## (001) In9 Sc2 Y1 surface (space group No. 123)
ML-r2SCAN results
surface energy γ: 0.8 J/m2

## (10-11) Ag3 O7 Si2 Y1 surface (space group No. 176)
ML-r2SCAN results
surface energy γ: 0.9 J/m2

## (0001) Cl2 Ir1 Mo2 surface (space group No. 164)
ML-r2SCAN+rVV10 results
surface energy γ: 0.1 J/m2

## (110) Hf1 O3 Sn1 surface (space group No. 14)
ML-r2SCAN+rVV10 results
surface energy γ: 0.7 J/m2

## (21-4) Co16 Ga1 Ge1 surface (space group No. 1)
ML-r2SCAN results
surface energy γ: 2.1 J/m2

## (100) Hg11 O26 V6 surface (space group No. 2)
ML-r2SCAN+U results
surface energy γ: 0.4 J/m2

## (113) As1 Mo3 surface (space group No. 129)
ML-r2SCAN results
surface energy γ: 1.6 J/m2

## (100) Cu2 P1 S3 surface (space group No. 44)
ML-r2SCAN results
surface energy γ: 0.3 J/m2

## (110) B2 Co2 Ir1 Mo1 surface (space group No. 31)
ML-r2SCAN results
surface energy γ: 2.8 J/m2

## (310) Co8 Fe4 Ga3 Ge1 surface (space group No. 221)
ML-r2SCAN results
surface energy γ: 2.5 J/m2

## (010) Au2 Co1 Se3 surface (space group No. 9)
ML-r2SCAN+rVV10 results
surface energy γ: 0.5 J/m2

## (010) Al1 Cu1 La2 S5 surface (space group No. 36)
ML-r2SCAN+D4 results
surface energy γ: 0.7 J/m2

## (11-20) Ru1 Ta2 V3 surface (space group No. 194)
ML-r2SCAN results
surface energy γ: 3.1 J/m2

## Bi2Fe3Ga3 (space group C2/m), (11-1) surface
ML-r2SCAN results
surface energy γ: 0.6 J/m2

## (110) Pd1 Ta3 Ti4 surface (space group No. 229)
ML-r2SCAN results
surface energy γ: 2.1 J/m2

## ErHI2 (space group P63/mmc), (0001) surface
ML-r2SCAN+rVV10 results
surface energy γ: 0.1 J/m2